Estimated by a model fitted to DFT

At the ML-estimated r2SCAN+rVV10 level, tetragonal ZnGeP2(101) deposited on cubic GaP(110) shows an interface separation energy of 0.94 J m⁻².

According to ML-estimated r2SCAN+rVV10, cubic Si(110) deposited on cubic CsPbCl3(110) has an interface separation energy of 0.64 J m⁻².

At the ML-estimated r2SCAN+rVV10 level, tetragonal Ti2N(110) deposited on cubic MgAu(111) shows an interface separation energy of 3.18 J m⁻².

According to ML-estimated r2SCAN+rVV10, cubic InP(110) deposited on monoclinic LaNbO4(010) has an interface separation energy of 0.42 J m⁻².